ML estimates for known or invented materials (not simulated directly).

Calculations on HgAuS [C2/m] with ML-HSE06 yield an optical dielectric constant of 8.0. Calculations on P63/mmc InSe(0001) on I-42m Zr3GeO8(001) with ML-r2SCAN+rVV10 with HSE06 band edges yield a valence band lineup (InSe measured from Zr3GeO8) of 3.0 eV.